# Learned estimates of DFT results for possibly hypothetical materials

crystal, symmetry, method, result
Tb10Mg2Co3Re5O30, P21/c, ML-r2SCAN+U shifted to the HSE06 gap, efficiency of an ideal solar cell 0.5 μm thick by direct absorption 19.8 %
La2Ir, P42/mnm, ML-r2SCAN, reflectance (550 nm) 43.0 %
BaFe3Si3Pt12, R-3m, ML-r2SCAN, cohesive energy 5.77 eV/atom
LaRuPtGe2, P4/nmm, ML-r2SCAN, longitudinal sound speed 4.58 km/s